Learned estimates of DFT results for possibly hypothetical materials (not simulated directly):

compound & space group & functional & electron effective mass [m_e] \\
\hline
tetragonal As5 Ba8 Br1 & I$\bar{4}$ & ML-r²SCAN+rVV10 & 0.58 \\
H11C9N9 & I4 & ML-r²SCAN+rVV10 & 5.6 \\